# Neural-network predictions for materials that may not exist

amorphous SiO2/HfO2 gate stack with 50% Ba–50% Sc oxide dipole layer by ML-r²SCAN (remark: a learned potential made the glass; this method failed a lab check; the HfO2 is largely crystalline) => Vth shift -0.869 V
amorphous SiO2/HfO2 gate stack with 75% Al–25% Ra oxide dipole layer by ML-r²SCAN (remark: a learned potential made the glass; this method failed a lab check; the HfO2 is largely crystalline) => Vth shift -0.332 V
amorphous SiO2/HfO2 gate stack with 50% Ag–50% Tb oxide dipole layer by ML-r²SCAN (remark: a learned potential made the glass; this method failed a lab check; the HfO2 is largely crystalline) => Vth shift -0.836 V
a-SiO2/a-HfO2 interface with Sc–Ta oxide interlayer (cation ratio 50:50, total cation dose 10.9×10¹⁴ cm⁻²) by ML-r²SCAN (remark: a learned potential made the glass; this method failed a lab check; the HfO2 is largely crystalline) => Vth shift -0.094 V
amorphous SiO2/HfO2 gate stack with 75% Po–25% Lu oxide dipole layer by ML-r²SCAN (remark: a learned potential made the glass; this method failed a lab check; the HfO2 is largely crystalline) => Vth shift -0.772 V
ThO_x-inserted amorphous SiO2/HfO2 at a cation dose of 3.6×10¹⁴ cm⁻² by ML-r²SCAN (remark: a learned potential made the glass; this method failed a lab check; the HfO2 is largely crystalline) => Vth shift -0.413 V
amorphous SiO2/HfO2 with an oxide layer of Ge, at 3.6×10¹⁴ cations/cm² by ML-r²SCAN (remark: a learned potential made the glass; this method failed a lab check; the HfO2 is largely crystalline) => Vth shift -0.060 V
amorphous SiO2/HfO2 gate stack with 75% Mg–25% In oxide dipole layer by ML-r²SCAN (remark: a learned potential made the glass; this method failed a lab check; the HfO2 is largely crystalline) => Vth shift -0.320 V
BeO_x-inserted amorphous SiO2/HfO2 at a cation dose of 10.9×10¹⁴ cm⁻² by ML-r²SCAN (remark: a learned potential made the glass; this method failed a lab check; the HfO2 is largely crystalline) => Vth shift 0.054 V
amorphous SiO2/HfO2 gate stack with 50% Sr–50% Tl oxide dipole layer by ML-r²SCAN (remark: a learned potential made the glass; this method failed a lab check; the HfO2 is largely crystalline) => Vth shift -1.177 V
amorphous SiO2/HfO2 gate stack with 75% Sr–25% Ho oxide dipole layer by ML-r²SCAN (remark: a learned potential made the glass; this method failed a lab check; the HfO2 is largely crystalline) => Vth shift -0.992 V
amorphous SiO2/HfO2 gate stack with 50% Te–50% Sn oxide dipole layer by ML-r²SCAN (remark: a learned potential made the glass; this method failed a lab check; the HfO2 is largely crystalline) => Vth shift -0.423 V
a-SiO2/a-HfO2 interface with Pm–Sm oxide interlayer (cation ratio 50:50, total cation dose 10.9×10¹⁴ cm⁻²) by ML-r²SCAN (remark: a learned potential made the glass; this method failed a lab check; the HfO2 is largely crystalline) => Vth shift -0.530 V
amorphous SiO2/HfO2 gate stack with 75% La–25% Ti oxide dipole layer by ML-r²SCAN (remark: a learned potential made the glass; this method failed a lab check; the HfO2 is largely crystalline) => Vth shift -0.496 V
amorphous SiO2/HfO2 gate stack with 75% P–25% Sn oxide dipole layer by ML-r²SCAN (remark: a learned potential made the glass; this method failed a lab check; the HfO2 is largely crystalline) => Vth shift -0.425 V
a-SiO2/a-HfO2 interface with Mo–Sn oxide interlayer (cation ratio 50:50, total cation dose 3.6×10¹⁴ cm⁻²) by ML-r²SCAN (remark: a learned potential made the glass; this method failed a lab check; the HfO2 is largely crystalline) => Vth shift -0.174 V
amorphous SiO2/HfO2 gate stack with 75% Li–25% Sr oxide dipole layer by ML-r²SCAN (remark: a learned potential made the glass; this method failed a lab check; the HfO2 is largely crystalline) => Vth shift -0.965 V
amorphous SiO2/HfO2 gate stack with 75% Pa–25% Ti oxide dipole layer by ML-r²SCAN (remark: a learned potential made the glass; this method failed a lab check; the HfO2 is largely crystalline) => Vth shift -0.179 V
amorphous SiO2/HfO2 gate stack with 75% Al–25% C oxide dipole layer by ML-r²SCAN (remark: a learned potential made the glass; this method failed a lab check; the HfO2 is largely crystalline) => Vth shift 0.085 V
amorphous SiO2/HfO2 gate stack with 75% Rb–25% Li oxide dipole layer by ML-r²SCAN (remark: a learned potential made the glass; this method failed a lab check; the HfO2 is largely crystalline) => Vth shift -1.983 V
amorphous SiO2/HfO2 gate stack with 75% Mg–25% Eu oxide dipole layer by ML-r²SCAN (remark: a learned potential made the glass; this method failed a lab check; the HfO2 is largely crystalline) => Vth shift -0.367 V
amorphous SiO2/HfO2 gate stack with 75% Ho–25% Ce oxide dipole layer by ML-r²SCAN (remark: a learned potential made the glass; this method failed a lab check; the HfO2 is largely crystalline) => Vth shift -0.411 V
amorphous SiO2/HfO2 gate stack with 75% Ta–25% P oxide dipole layer by ML-r²SCAN (remark: a learned potential made the glass; this method failed a lab check; the HfO2 is largely crystalline) => Vth shift -0.307 V
amorphous SiO2/HfO2 gate stack with 75% Sn–25% V oxide dipole layer by ML-r²SCAN (remark: a learned potential made the glass; this method failed a lab check; the HfO2 is largely crystalline) => Vth shift -0.080 V
amorphous SiO2/HfO2 gate stack with 75% Lu–25% Nd oxide dipole layer by ML-r²SCAN (remark: a learned potential made the glass; this method failed a lab check; the HfO2 is largely crystalline) => Vth shift -0.326 V
amorphous SiO2/HfO2 with an oxide layer of 75% Bi and 25% Ge by ML-r²SCAN (remark: a learned potential made the glass; this method failed a lab check; the HfO2 is largely crystalline) => Vth shift -0.615 V
amorphous SiO2/HfO2 gate stack with 50% Ba–50% Th oxide dipole layer by ML-r²SCAN (remark: a learned potential made the glass; this method failed a lab check; the HfO2 is largely crystalline) => Vth shift -0.938 V
amorphous SiO2/HfO2 gate stack with 50% Th–50% Ti oxide dipole layer by ML-r²SCAN (remark: a learned potential made the glass; this method failed a lab check; the HfO2 is largely crystalline) => Vth shift -0.218 V
amorphous SiO2/HfO2 gate stack with 50% Mg–50% Ti oxide dipole layer by ML-r²SCAN (remark: a learned potential made the glass; this method failed a lab check; the HfO2 is largely crystalline) => Vth shift -0.180 V
amorphous SiO2/HfO2 gate stack with 50% Sc–50% W oxide dipole layer by ML-r²SCAN (remark: a learned potential made the glass; this method failed a lab check; the HfO2 is largely crystalline) => Vth shift -0.140 V
amorphous SiO2/HfO2 with an oxide layer of 75% In and 25% Bi by ML-r²SCAN (remark: a learned potential made the glass; this method failed a lab check; the HfO2 is largely crystalline) => Vth shift -0.348 V
amorphous SiO2/HfO2 gate stack with 75% Na–25% Sr oxide dipole layer by ML-r²SCAN (remark: a learned potential made the glass; this method failed a lab check; the HfO2 is largely crystalline) => Vth shift -1.528 V